Estimates from a network trained on simulations for real and hypothetical materials (not calculations)

With ML-r2SCAN+D3, we obtain for a-AsSbSeS (atomic ratio As:Sb:Se:S = 20:17:28:35) (remark: a learned potential made the glass) a predicted band gap excluding tail states of 1.6 eV.
Calculations on amorphous As59La41 oxynitride with 32% N with ML-HSE06 (remark: a learned potential made the glass) yield a predicted band gap including tail states of 3.6 eV.
With ML-r2SCAN+D3, we obtain for a-AsSbTe (atomic ratio As:Sb:Te = 45:19:36) (remark: a learned potential made the glass) a predicted band gap excluding tail states of 1.0 eV.
Calculations on amorphous Mg64Y20Si16 oxide with ML-HSE06 (remark: a learned potential made the glass) yield a predicted band gap including tail states of 4.9 eV.